Predictions of a model fitted to DFT.

* TaGaSrO5 in No. 15: ML-hybrid DFT (HSE06) static εr 23.1
* Al4In4GaFeSb10 in Imm2: ML-HSEsol static εr 14.4
* BaRuO4 in I41/a: ML-PBEsol+U static εr 13.4
* GaInAl2TeAs4 in No. 4: ML-r2SCAN and r2SCAN+rVV10 static εr 12.3
* Nb2HfCdO8 in No. 15: ML-hybrid DFT (HSE06) static εr 21.3
* AsTaO4 in No. 18: ML-r2SCANh static εr 26.5
* SnCdAg2Te4 in No. 7: ML-r2SCAN and r2SCAN+rVV10 static εr 12.5
* SnZn2ZrGd4O12 in No. 14: ML-r2SCAN+U, with HSE06's ε∞ static εr 24.7
* LuSb24As7S48 in No. 7: ML-r2SCAN, with PBEsol+U's ε∞ static εr 43.1
* Cu2SO4 in Fddd: ML-DFT (r2SCAN) static εr 8.2
* Cu2ZnAs6O18 in No. 15: ML-r2SCAN and HSE06 static εr 9.5
* CdBaAsF in No. 129: ML-DFT (r2SCAN) static εr 17.1
* Fe3CrAl3MnS10 in No. 42: ML-r2SCAN and r2SCAN+rVV10 static εr 10.6
* Ba2Ti7O16 in R-3: ML-PBE0 static εr 78
* Zn2Sc2O5 in P63/mmc: ML-DFT (r2SCAN) static εr 15.5
* AlGa3Sb4Te9S in P-1: ML-hybrid DFT (HSE06) static εr 25.2
* Ni5O5·H2O in No. 2: ML-PBEsol+U static εr 10.1
* Y2BaTe4 in No. 62: ML-DFT (r2SCAN) static εr 15.4
* AlSrSi5O2N7 in No. 1: ML-r2SCAN and r2SCAN+rVV10 static εr 12.6
* SeOCl4 in I4: ML-r2SCAN and r2SCAN+rVV10 static εr 6.23
* ordered BeAl0.5Ga0.5SiN3 in No. 21: ML-DFT (r2SCAN) static εr 8.7
* ZrAg2F6 in No. 162: ML-DFT (r2SCAN) static εr 8.4
* MgCdAs4 in P21212: ML-DFT (r2SCAN) static εr 12.5
* FeP4 in P21/c: ML-DFT (r2SCAN) static εr 20.2